Formula; Space group; System; Functional; Remark; Result
Sr2Ni2SiP; P21; -; ML-r2SCAN; -; ΔE_f -0.78 eV per atom
La2SnO5; C2/c; -; ML-r2SCAN; -; shear modulus of elasticity 43.2 GPa
amorphous As19Sb24Te57; -; -; ML-r²SCAN+rVV10; a learned potential made the glass; E 20.6 GPa
Be₇Co₄Nb₃Si(101̄4) slab; R3̄m, no. 166; -; ML-r2SCAN; -; surface energy σ 2.72 J m-2
BiCuGd₉Mo₅O₂₆; Pca2₁, no. 29; -; ML-HSE06, on the structure from r²SCAN+rVV10; -; optical dielectric constant 5.23
Ag₂BInO₄; I4̄, no. 82; -; ML-r2SCAN; -; estimated energy gap 0.30 eV
ordered Mg₀.₇₅Zn₀.₂₅Se; Pmn2₁, no. 31; -; ML-r²SCANh; without LO-TO splitting; maximum zone-center phonon frequency (no LO-TO splitting) 304 cm⁻¹
N₄NbTbTi; Cmc2₁, no. 36; -; ML-r2SCAN; -; ΔE_f -1.57 eV per atom
Cr(110)/rutile-type SnO₂(110) stack; -; -; ML-r²SCAN+rVV10 with HSE06 band edges; -; E_c − E_F at the interface -0.44 eV
ordered NaHf₀.₅Ti₁.₅S₂N₄; P321, no. 150; -; an ML model of the bands' velocities (r²SCAN, with PBEsol's spin-orbit correction); -; Drude plasma frequency calculated with r2SCAN 0.98 eV
BaZrO₃ (barium zirconate); Pbam, no. 55; neutral vacancy on the O sublattice, in the oxygen-rich limit; ML-r2SCAN; -; defect formation energy 6.85 eV
amorphous B₂O₃-PbO-MgO (molar ratio 37.9:38.6:23.4); -; -; ML-r²SCAN with HSE06's shift; "a learned potential made the glass; this method failed a lab check"; estimated optical band gap E_g from the Tauc plot 4.17 eV